Learned estimates of DFT results for possibly hypothetical materials (not calculations)

Calculations on rhombohedral TiLi$_{2}$Te$_{3}$ (R-3) with ML-HSE06, of the electrons alone, at long wavelengths yield a refractive index of 3.57.

Calculations on Fe2Ti8O19 (C2/m) with ML-PBEsol+U yield a refractive index of 2.67.